Estimates from a network trained on simulations for materials that may not exist (not first-principles results).

## Sr2GeS4 (I-42m)
ML-DFT-r2SCAN results
Tr(κL)/3 of the isotopically pure material at 300 K (BTE, r2SCAN functional): 0.76 W/m·K

## Ge1 Hf1 Ni1 (Pnma), pair of Ni_Ge and Ge_Ni antisite defects, charge: 0
ML-DFT-r2SCAN results
E_f (close antisite pair): 2.47 eV

## B2 TbMg(110) on top of orthorhombic SrSn(010)
ML-r2SCAN+rVV10 results
remark: this method failed a lab check
interface separation energy: 1.06 J m⁻²

## Cu1 Ni8 Zr3 (R3m)
ML-DFT-r2SCAN results
bulk resistivity at room temperature: 50 uOhm cm

## Rh1 Si3(100) surface (C2/c)
ML-DFT-r2SCAN results
surface energy per unit area: 1.09 J m⁻²

## Hf2 Re6 Sc1(105) surface (I4_1/amd)
ML-DFT-r2SCAN results
surface energy per unit area: 3.04 J m⁻²

## N2 Si2 Te1 (Cmc2_1), P_Si center
ML-DFT-HSE06 results
remark: further charges may be stable
transition level ε(0/+) measured from the VBM: 2.03 eV

## Co1 Ga9 Ni23 Ta7 (P-6m2)
ML-DFT-r2SCAN results
predicted band gap: 0.00 eV